Predictions of a model fitted to DFT for possibly hypothetical materials (not simulated directly)

ML-r²SCAN+U gives AlBiF₆ in R-3 a hole effective mass m_h* of 2.76 m_e.
ML-r²SCAN+rVV10 gives Mg₃As₂P₂ in Fdd2 a hole effective mass m_h* of 0.77 m_e.
ML-r²SCAN+U predicts that NiLiNa₃SeS₆ in C2 has a hole effective mass m_h* of 3.11 m_e.
ML-r²SCAN+rVV10 gives ThCuFrS₃ in Cmcm a hole effective mass m_h* of 2.12 m_e.
ML-r²SCAN+U predicts that Cu3V2F12·12H2O in P-1 has a hole effective mass m_h* of 17.7 m_e.
ML-r²SCAN+rVV10 predicts that SnEu₂MnTe₄ in Cmcm has a hole effective mass m_h* of 8.0 m_e.
ML-DFT-r2SCAN predicts that PuCe₄O₁₀ in I4/mmm has a hole effective mass m_h* of 3.7 m_e.
ML-r²SCAN+rVV10 gives GeMoO₅ in Pnma a hole effective mass m_h* of 3.01 m_e.
ML-r²SCAN+U predicts that YCoLaSrO₆ in Cm has a hole effective mass m_h* of 3.5 m_e.
ML-r²SCAN+U predicts that Co₇InV₃O₁₅ in P1 has a hole effective mass m_h* of 8.9 m_e.
ML-r²SCAN+rVV10 predicts that MgSi₈H₂₀C₄N₂ in P-1 has a hole effective mass m_h* of 4.8 m_e.
ML-r²SCAN+rVV10 gives NaF in P4/nmm a hole effective mass m_h* of 3.8 m_e.
ML-r²SCAN+rVV10 predicts that Ag₅Nb₂Rb₃BrCl₁₇ in I-4m2 has a hole effective mass m_h* of 1.14 m_e.
ML-r²SCAN+U+rVV10 predicts that Mg3FeCl8 in C2/m has a hole effective mass m_h* of 15.9 m_e.
ML-DFT-r2SCAN predicts that PuCr₂Na₂S₆ in C2/m has a hole effective mass m_h* of 4.2 m_e.
ML-r²SCAN+rVV10 predicts that PdCs₂Po₂ in Immm has a hole effective mass m_h* of 0.67 m_e.